Surrogate-model predictions

Compound	Theory	Remark	Work of separation [J/m²]
P6/mmm YCu5(10-10) on Fm-3m YN(100)	surrogate r2SCAN+rVV10	this method failed a lab check: work of separation	1.5
hexagonal Sr(0001)/δ-TaNi3(010) stack	surrogate r2SCAN+rVV10	-	2.6
cubic FeNi3(100)/tetragonal YSi2(101) stack	surrogate r2SCAN+rVV10	-	4.1
monoclinic Nb2O5(111)/tetragonal SnO2(110) stack	surrogate r2SCAN+rVV10	-	0.9